formula & space group & case & theory & remark & result \\
\hline
Eu2CuCl6 & Fm-3m & - & ML-r²SCAN & - & incompressibility 37 GPa \\
Li2Ca2Ge3 & Cmcm & - & ML-r²SCAN & - & plasma energy ħω_p 2.8 eV \\
amorphous Bi61Ge39 oxide & - & - & ML-r²SCAN+rVV10 & a learned potential made the glass & formation energy per atom (E_form) -1.5 eV per atom \\
Cd9Cs2Ge6K6S26 & Pm & - & ML-r²SCAN+rVV10 & - & average electron effective mass 0.4 m₀ \\
amorphous Nb68W32 oxide & - & - & ML-r²SCAN+rVV10 & a learned potential made the glass & E 47 GPa \\
Br6LiRbTc & P-31c & - & ML-r²SCAN+rVV10 & - & static ε_r 6.0 \\
a-Si0.43Ca0.42Zr0.15O1.312N0.179 & - & - & ML-r²SCAN+rVV10 & a learned potential made the glass & mass density (ρ) 3.2 g/cc \\
ZrN electrode on a-SiO2 & - & - & ML-r²SCAN & a learned potential made the glass; this method failed a lab check & effective work function of the metal on the dielectric 3.3 eV \\
lithium dimolybdate & P-1 & - & ML-r²SCAN+rVV10 & - & heat of formation -2.3 eV per atom \\
AlBeCuTe4Zn(110) surface & I-4 & from the bulk band edges & ML-HSE06 & - & E_vac − E_VBM 5.5 eV \\
IrNb5(110) surface & P4/mmm & - & ML-PBEsol & - & electron work function 4.5 eV \\
NiW electrode on a-SiO2 & - & - & ML-r²SCAN & a learned potential made the glass; this method failed a lab check & effective work function of the metal on the dielectric 4.3 eV \\